These calculated values have been blurred a little, so none is exact

| Compound | Space group | System | Theory | Remark | Result |
|---|---|---|---|---|---|
| wurtzite AlN | - | Ga on the Al site next to Y replacing an Al atom | approximate HSE06 | - | thermodynamic charge transition level (+1/0) from the valence band 0.53 eV |
| α-quartz SiO2 | - | Hf on Si's site next to Hf on Si's site | approximate HSE06 | - | transition level above valence band (0/-1) 7.33 eV |
| diamond | - | Si on C's site next to interstitial H | approximate HSE06 | Si_C–H_i(0) is lower with its parts further apart | 0/-1 level, VBM-referenced 3.74 eV |
| hexagonal La2O3 | P-3m1 | Si on La's site next to Si on La's site | approximate HSE06 | - | +2/0 charge-state transition energy above the VBM 4.47 eV |
| monoclinic HfO2 | - | nearest-neighbour configuration of N substituting for O and substitutional Sn on the Hf site | approximate HSE06 | the host may rearrange around N_O–Sn_Hf(+5) | transition level for +5/+4 relative to the VBM 0.23 eV |
| MgO | Fm-3m | complex of F replacing an O atom and substitutional Ti on the Mg sublattice | approximate HSE06 | - | transition level for +1/0 relative to the VBM 6.46 eV |
| cubic BAs | F-43m | vacant As site and the V_B defect side by side | approximate HSE06 | v_As–v_B(-1) can rearrange into a lower defect; v_As–v_B can rearrange into a lower defect | thermodynamic charge transition level (0/-1) from the valence band 0.54 eV |
| zinc-blende SiGe | F-43m | P-on-Si substitution paired with substitutional P on the Ge site at nearest-neighbour distance, an ordered alloy | approximate HSE06 | P_Ge–P_Si can rearrange into a lower defect | thermodynamic charge transition level (+1/0) from the valence band 0.17 eV |
| wurtzite GaN | - | Mg on Ga's site next to a vacancy of Ga | approximate HSE06 | Mg_Ga–v_Ga(-4) may not be converged; Mg_Ga–v_Ga can rearrange into a lower defect | (-3/-4) level measured from the valence band maximum 3.07 eV |
| quartz-type GeO2 | - | interstitial H paired with F occupying one O site at nearest-neighbour distance | approximate HSE06 | F_O–H_i(-2) has rearranged away from the named sites; the host may rearrange around F_O–H_i(-2); at or just beyond a band edge in HSE06 | 0/-2 level relative to the VBM 5.3 eV |
| C-type Sc2O3 | - | Mg replacing a Sc atom | approximate HSE06 | the host may rearrange around Mg_Sc(+1) | location of ε(+1/0) above the valence band edge 0.28 eV |
| α-Al2O3 | - | complex of magnesium substituting for aluminum and a Cu_i interstitial | approximate HSE06 | Mg_Al–Cu_i can rearrange into a lower defect | +1/0 thermodynamic level (from VBM) 3.47 eV |
| ZrSiO4 | I41/amd | vacancy on the O sublattice next to the P_Si substitutional defect | approximate HSE06 | - | thermodynamic 0/-1 level above the valence band 5.93 eV |
| bixbyite Y2O3 | - | missing O atom | approximate HSE06 | - | transition level above valence band (+2/+1) 3.65 eV |
| 4H-SiC | - | 1NN complex of B on the C sublattice with a single Cl atom replacing C | approximate HSE06 | - | transition level for +1/0 relative to the VBM 1.99 eV |
| wurtzite BeO | P63mc | F_O-F_O pair | approximate HSE06 | - | position of the +2/0 level above the VBM 7.07 eV |